# Output of a DFT surrogate for materials that may not exist (not simulated directly)

Formula	Space group	System	Method	Remark	Result
HfLiNaK2O4	No. 2	-	ML-HSE06	-	heat of formation -2.22 eV atom⁻¹
Nb2O5 (110)–CuZn (110) interface	-	-	ML-r2SCAN+rVV10	this method failed a lab check	ideal work of separation 0.83 J/m2
P21212 As2SO6 (001) with an Im-3m Nb (110) overlayer	-	-	ML-r2SCAN+rVV10 with HSE06 band edges	this method failed a lab check	electron Schottky barrier 3.00 eV
Li2Ni6Ir	Immm	(112) surface	ML-r2SCAN	-	workfunction 4.24 eV
amorphous AsTeSe (atomic ratio As:Te:Se = 30:40:30)	-	-	an ML model of a learned potential	-	dens. 4.97 g/cc
HgSc2O4	Fd-3m	at 300 K	ML-r2SCAN	-	κL (isotopically pure) 4.8 W/m-K
Ba4Se3S(013) surface	No. 47	-	ML-r2SCAN+rVV10	-	ionization energy 4.45 eV
In0.0625Al0.9375N/Al0.125Ga0.875N on Cd0.1875Zn0.8125O(10−10)	-	-	ML-HSE06+SOC	this method failed a lab check	valence-band edge of In0.0625Al0.9375N above that of Al0.125Ga0.875N -0.41 eV
R-3 CaSnF6 (01-12)/I41/amd TbVO4 (110) junction	-	-	ML-r2SCAN+rVV10 with HSE06 band edges	4f levels left out	valence-band edge of CaSnF6 above that of TbVO4 -2.55 eV
InHg2LiTe4(100) surface	No. 31	-	ML-r2SCAN	-	ionization energy 5.47 eV
Ta8YLu7O32	No. 5	-	ML-r2SCAN	without LO-TO splitting	highest-frequency Γ mode without LO–TO splitting 839 1/cm
InxGa1−xP (x = 0.3125)/In0.125Al0.875P0.5625Sb0.4375 heterojunction, strained to InP (001)	-	-	ML-HSE06+SOC	this method failed a lab check	conduction-band edge of In0.125Al0.875P0.5625Sb0.4375 above that of In0.3125Ga0.6875P 0.15 eV
IrNi2Cr(100) surface	No. 217	-	ML-r2SCAN	-	workfunction 4.68 eV
amorphous SiO2/HfO2 with an oxide layer of 75% Tc and 25% Zr	-	-	ML-r2SCAN	a learned potential made the glass; this method failed a lab check; the HfO2 is largely crystalline	change in threshold voltage -0.179 V
β-(AlxGa1−x)2O3 (x = 0.375)/β-(AlxGa1−x)2O3 (x = 0.75) heterojunction, strained to β-Ga2O3 (001)	-	-	an ML model of a dielectric-dependent hybrid+SOC	this method failed a lab check	conduction-band edge of β-Al1.5Ga0.5O3 above that of β-Al0.75Ga1.25O3 0.64 eV
SnO2-terminated BaSnO3 (001)–Sb (0001) interface	-	-	ML-r2SCAN+rVV10 with HSE06 band edges	-	electron Schottky barrier 0.13 eV
I4/mmm Sr4As2O(001) on P-62m SrP(10-10)	-	-	ML-r2SCAN+rVV10 with HSE06 band edges	-	valence-band edge of Sr4As2O above that of SrP -0.50 eV
SrTiO3	P4mm	O migration by the vacancy mechanism, charge: -2, path: the easiest	ML-r2SCAN on a learned potential's paths	-	diffusion energy barrier 0.49 eV
Cu2Ru4MnTi(112) surface	No. 123	-	ML-PBEsol	-	workfunction 4.85 eV
TlTm3SbI9Br4	No. 9	-	ML-r2SCAN+rVV10	-	mh* 2.77 m_e
Au3Sb2	R-3m	(0001) surface	an ML model of the study of adsorption in HSE06+D4 (starting from r2SCAN's structures)	-	H adsorption energy (HSE06+D4) 0.26 eV
amorphous SiLaAlOx (Si:La:Al = 50:35:15)	-	-	ML-r2SCAN	a learned potential made the glass	estimated band gap (tail states included) 4.50 eV
ZnGa	Pnma	-	ML-PBEsol	-	shear modulus 22.0 GPa
Al2Fe3B2Sb6Rh	P1	(1-10) surface	ML-r2SCAN	-	carbon adsorption energy calculated with the r²SCAN functional 3.00 eV